LuBaF5 (space group C2/c, monoclinic) by ML-HSE06 → predicted electronic band gap 9.4 eV
BiZrSr (space group P4/nmm, tetragonal) by ML-HSE06 → predicted electronic band gap 0.0 eV
In2Zn4LiKTe8 (space group P-4, tetragonal) by ML-HSE06 → predicted electronic band gap 1.9 eV
Lu2Sb2B4N2H16S7 (space group C2/c, monoclinic) by ML-HSE06 → predicted electronic band gap 3.5 eV
AuTaTi2C4 (space group P2/m, monoclinic) by ML-HSE06 → predicted electronic band gap 0.0 eV
Co8Ca3NaKSi8 (space group P-4, tetragonal) by ML-HSE06 → predicted electronic band gap 0.0 eV
CrBa3O6 (space group R-3c, rhombohedral) by ML-HSE06 → predicted electronic band gap 1.6 eV
MnLiCsTe2 (space group I-4m2, tetragonal) by ML-HSE06 → predicted electronic band gap 2.7 eV
LiNpPoF10 (space group Pccn) by ML-HSE06 → predicted electronic band gap 3.7 eV
Ga2Mg2SiO7 (space group Pa-3, cubic) by ML-HSE06 → predicted electronic band gap 4.9 eV
BiSr2Fr2Sb (space group P4mm, tetragonal) by ML-G0W0 with spin-orbit coupling → predicted electronic band gap 1.5 eV
LiSm2SbO6 (space group P21/c) by ML-DD-RSH-CAM (remark: 4f levels left out) → predicted electronic band gap 7.4 eV
Nb2TeSO11 (space group Pnma, orthorhombic) by ML-HSE06 → predicted electronic band gap 3.5 eV
CuBaSb2Se16Cl10 (space group P1, triclinic) by ML-HSE06 → predicted electronic band gap 1.3 eV
C12H8N4S4Zn (space group P312, trigonal) by ML-HSE06 → predicted electronic band gap 3.5 eV
As14H18Cl2N2PdS2 (space group Cm, monoclinic) by ML-HSE06 → predicted electronic band gap 2.2 eV
cesium neptunyl(VI) tetrachloride (space group Fmm2, orthorhombic) by ML-HSE06 → predicted electronic band gap 3.4 eV
Ca3Ce2UN6 (space group C2/m) by ML-HSE06 → predicted electronic band gap 0.0 eV
Sn3CaSr25Ge3O38 (space group P-1, triclinic) by ML-PBE0 → predicted electronic band gap 5.0 eV
diboron triselenide (space group Amm2, orthorhombic) by ML-PBE0 → predicted electronic band gap 2.9 eV
AlNb3Mg2B4O17 (space group P-1, triclinic) by ML-HSE06 → predicted electronic band gap 4.8 eV
C10H9NO (space group P-62m, hexagonal) by ML-HSE06 → predicted electronic band gap 3.8 eV
Ge13H16O4 (space group P-1, triclinic) by ML-HSE06 → predicted electronic band gap 2.6 eV
CrGa3Mn2O8 (space group R-3m, rhombohedral) by ML-HSE06 → predicted electronic band gap 3.6 eV